crystal  space group  theory  result
FrCsSr2Cd2Cl10  #7  ML-r²SCAN+rVV10  mh* 5.9 m0
NaLiGaCuF6  #58  ML-r²SCAN  mh* 22.1 m0
CdGa2HfN4  #121  ML-HSE06 with spin-orbit coupling where it matters, averaged at 300 K, over all directions  direction-averaged hole mass from HSE06 1.23 m0
Sr4As2O  #64  ML-r²SCAN+rVV10  mh* 0.85 m0
La2TbIrO6  P21/c  ML-r²SCAN  mh* 3.05 m0
Mo3Sb(WO4)6  #15  ML-r²SCAN+U  mh* 2.59 m0
LiCa3TaTiAs2O13  #166  ML-r²SCAN  mh* 2.76 m0
MgTaNb3O9  #14  ML-r²SCAN  mh* 3.9 m0
BaTl14Cd7Co8F47  #166  ML-r²SCAN+U+rVV10  mh* 18.6 m0
Ba3Ra2As2C2O14  #44  ML-r²SCAN  mh* 9.4 m0
MnVBr4  #10  ML-r²SCAN+U+rVV10  mh* 7.0 m0
ZnWSO6  #144  ML-r²SCAN+U  mh* 4.4 m0
CoNb2O6  #15  ML-r²SCAN+U  mh* 8.3 m0
ScBO2Se  #36  ML-r²SCAN+rVV10  mh* 0.70 m0
WO(P2O7)  #62  ML-r²SCAN+rVV10  mh* 6.6 m0
NaBiO2  #72  ML-r²SCAN+rVV10  mh* 1.07 m0
Rb2ThS3  Pc  ML-r²SCAN+rVV10  mh* 3.04 m0
Dy2ZnS4  Pnma  ML-r²SCAN  mh* 0.90 m0
Bi2NiScO6  Pc  ML-r²SCAN+U  mh* 5.8 m0
BiPaTe4  #10  ML-r²SCAN+rVV10  mh* 0.78 m0
KTlSr2Br6  #146  ML-r²SCAN+rVV10  mh* 5.7 m0
Na2Ge2WO6  #5  ML-r²SCAN+U  mh* 1.55 m0
Sc2MoO4  C2/c  ML-r²SCAN+U  mh* 4.5 m0
BaSi2S5  #227  ML-r²SCAN+rVV10  mh* 1.89 m0
Sr9Mg3MoW3N16  Pmn21  ML-r²SCAN  mh* 4.4 m0
C34H20  #5  ML-r²SCAN+rVV10  mh* 5.6 m0
LuS2  #71  ML-r²SCAN  mh* 0.70 m0
K3TbY2H3F9  #25  ML-r²SCAN  mh* 4.4 m0
Lu2Zn2O5  P63/mmc  ML-r²SCAN  mh* 1.93 m0
CsRb2Cr3NiF15  #164  ML-r²SCAN+U  mh* 37 m0
Cs3PuF7  Cm  ML-r²SCAN+U  mh* 45 m0
Na3AsSe3  P21/c  ML-r²SCAN+rVV10  mh* 2.45 m0